A fitted model's guesses for possibly hypothetical materials (not calculations)

With ML-DFT-r2SCAN, we obtain for tetragonal AgAu$_{5}$Sb [P4/mmm, tetragonal] a formation enthalpy of 0.03 eV per atom. With an ML model of a learned potential, we obtain for a-Ti$_{0.51}$Sr$_{0.42}$Si$_{0.07}$O$_{1.58}$ a ρ of 4.22 g/cm3. With ML-DFT-r2SCAN, we obtain for monoclinic NaLi$_{2}$NbSi$_{4}$O$_{12}$ [P2$_{1}$, monoclinic] a predicted E$_{g}$ of 4.60 eV. With ML-r2SCAN+rVV10, we obtain for monoclinic La$_{4}$YZr$_{2}$CS$_{8}$ [C2/m, monoclinic] a shear elastic modulus of 46.4 GPa. Calculations on the (023) orthorhombic Sn$_{3}$CuO surface [Cmcm, orthorhombic] with ML-DFT-r2SCAN yield a work function of 4.26 eV. Calculations on amorphous aluminum silicon scandium magnesium oxynitride (Al$_{0.46}$Si$_{0.3}$Sc$_{0.17}$Mg$_{0.07}$O$_{1.319}$N$_{0.197}$) with an ML model of a learned potential yield a ρ of 2.93 g/cm3. Calculations on the cubic CdS(100)/orthorhombic GeS(100) heterojunction with ML-r2SCAN+rVV10 with HSE06 band edges yield a valence band offset of the film with respect to the substrate of -0.78 eV. Calculations on a film of hexagonal Sc$_{5}$Si$_{3}$(10-10) on trigonal PtTe$_{2}$(0001) with ML-r2SCAN+rVV10 (remark: this method failed a lab check) yield an interface separation energy of 1.83 J/m^2. Calculations on the tetragonal ZnGa$_{2}$S$_{4}$(100)/cubic Ca$_{2}$Ta$_{2}$O$_{7}$(100) heterojunction with ML-r2SCAN+rVV10 with HSE06 band edges yield a valence band offset of the film with respect to the substrate of -0.48 eV. Calculations on the (01-15) rhombohedral ordered K$_{0.8}$Na$_{0.2}$H surface [R-3m, rhombohedral] with ML-r2SCAN+rVV10 yield an ionization energy of 3.61 eV. Calculations on orthorhombic TlMo$_{2}$Ni$_{4}$ [Pmmn, orthorhombic] with ML-r2SCAN+rVV10 yield a shear elastic modulus of 51 GPa. With ML-r2SCAN+rVV10 with HSE06 band edges, we obtain for the tetragonal AuBr(001)/cubic CdSe(110) heterojunction a valence band offset of the film with respect to the substrate of 0.26 eV. Calculations on GdScO3 [P63cm] with ML-PBE0 yield a static dielectric constant ε$_{0}$ of 15.6. Calculations on amorphous As62Zn25Ge13 oxide with ML-r2SCAN+rVV10 (remark: a learned potential made the glass) yield a Young's modulus (Y) of 53 GPa. Calculations on the (111) monoclinic Cs$_{9}$AsTe$_{3}$ surface [P2/m, monoclinic] (from the bulk band edges) with ML-r2SCAN+rVV10 yield an ionization energy of 2.00 eV. With ML-DFT-r2SCAN, we obtain for hexagonal ZrAl$_{2}$ [P6/mmm, hexagonal] a predicted E$_{g}$ of 0.00 eV. With ML-DFT-HSE06, we obtain for BiGeSbO6 [P312] an optical dielectric constant of 4.34. Calculations on the YSn$_{3}$/CdZnTe$_{2}$(001) contact with ML-r2SCAN with HSE06 band edges (remark: this method failed a lab check) yield a Schottky barrier to the conduction band of 0.32 eV. With ML-DFT-r2SCAN, we obtain for the a-Al$_{2}$O$_{3}$–WSi interface (remark: a learned potential made the glass; this method failed a lab check) a WF_eff of 4.19 eV. Calculations on rhombohedral HgSi$_{2}$Al$_{2}$ [R3m, rhombohedral] with ML-r2SCAN+rVV10 yield a shear elastic modulus of 28.0 GPa. Calculations on an iron atom occupying a potassium lattice site in trigonal K$_{2}$GeS$_{6}$O$_{21}$ [P-3, trigonal] with ML-r2SCAN with HSE06 band edges (remark: further charges may be stable) yield an acceptor ionization energy (-/0) of 5.36 eV. Calculations on a molybdenum atom occupying an arsenic lattice site in monoclinic CaAl$_{2}$As$_{2}$ [P2$_{1}$/c, monoclinic] (defect formation energy minimized over growth conditions) with ML-r2SCAN+rVV10 with HSE06 band edges (remark: further charges may be stable) yield an E$_{form}$ (E$_{F}$ at midgap) of 2.95 eV. Calculations on ScPtAg [P63/mmc] with ML-DFT-r2SCAN yield an incompressibility of 126 GPa. Calculations on the VTe$_{2}$/ML ZrSe$_{2}$ junction with ML-r2SCAN+rVV10 yield an unrelaxed work of separation W$_{sep}$ of 0.28 J/m^2.